Estimated by a model fitted to DFT

formula & space group & case & method & result \\
\hline
cubic GaAs & - & antimony substituting for gallium next to tin replacing a gallium atom & ML-HSE06 & binding energy for Sb_Ga(+2) + Sn_Ga(+1) + e⁻ → Sb_Ga–Sn_Ga(+2) -0.41 eV \\
HfZrO4 & Pc & As on Zr's site next to interstitial Cr, an ordered alloy & estimated HSE06 & energy released by the reaction As_Zr(+1) + Cr_i(+3) → As_Zr–Cr_i(+4) 0.28 eV \\
ferroelectric orthorhombic HfO2 & - & one F atom in an interstitial position paired with the Re_Hf substitutional defect at nearest-neighbour distance & surrogate HSE06 & binding energy for Re_Hf(-5) + F_i(-1) → Re_Hf–F_i(-6) -0.17 eV \\
rhombohedral perovskite LaAlO3 & - & O_La substitutional defect directly beside one La atom in an interstitial position & ML-estimated HSE06 & binding energy of the pair in charge state -3 4.69 eV \\
α-Al2O3 & - & C_Al-Li_Al pair & ML-predicted HSE06 & fixed-charge binding energy for C_Al(-1) + Li_Al(-2) → C_Al–Li_Al(-3) -0.25 eV \\
beta-Ga2O3 & C2/m & N_O-P_O pair & ML-estimated HSE06 & fixed-charge binding energy (q = +4) 2.45 eV \\
zinc-blende InP & F-43m & F on P's site next to interstitial O & ML-HSE06 & binding energy associated with F_P(+2) + O_i(0) → F_P–O_i(+2) 0.68 eV \\
2H-AlN & - & vacancy on the N sublattice in the first coordination shell of a single Be interstitial & ML-predicted HSE06 & complex binding energy for total charge +1 2.04 eV \\